Surrogate-model predictions

estimated r2SCAN+rVV10 predicts that PdAs2 (110) deposited on Re (10-10) has a work of separation W_sep of 3 J m-2.
estimated r2SCAN+rVV10 predicts that β-W (100) deposited on CdBr2 (0001) [4H polytype] (remark: this method failed a lab check: work of separation) has a work of separation W_sep of 0.6 J m-2.
estimated r2SCAN+rVV10 predicts that YNi2 (110) deposited on V3Sb (110) has a work of separation W_sep of 5.5 J m-2.
estimated r2SCAN+rVV10 gives SrTl (110) deposited on BaPdS2 (010) (remark: this method failed a lab check: work of separation) a work of separation W_sep of 1.1 J m-2.
estimated r2SCAN+rVV10 gives VIr3 (110) deposited on Mo3Ge (100) a work of separation W_sep of 5.5 J m-2.
estimated r2SCAN+rVV10 predicts that MoB2 (01-12) deposited on TaN (10-10) (P-6m2) has a work of separation W_sep of 2.6 J m-2.
estimated r2SCAN+rVV10 predicts that Cmcm CrB(010) on Im-3m Nb(110) has a work of separation W_sep of 5.1 J m-2.
estimated r2SCAN+rVV10 predicts that Nb4N5 (100) deposited on TaRu (110) has a work of separation W_sep of 3.7 J m-2.
estimated r2SCAN+rVV10 predicts that Ti3InN (100) deposited on cubic GeTe (111) (remark: this method failed a lab check: work of separation) has a work of separation W_sep of 2.1 J m-2.
estimated r2SCAN+rVV10 gives NbAs (001) deposited on CdBr2 (0001) (remark: this method failed a lab check: work of separation) a work of separation W_sep of 1.1 J m-2.
estimated r2SCAN+rVV10 gives Fm-3m HoTe(100) on F-43m NbFeSb(100) (remark: this method failed a lab check: work of separation) a work of separation W_sep of 2 J m-2.
estimated r2SCAN+rVV10 predicts that cubic SrZrO3 (110) deposited on monoclinic Ga2O3 (100) has a work of separation W_sep of 1.1 J m-2.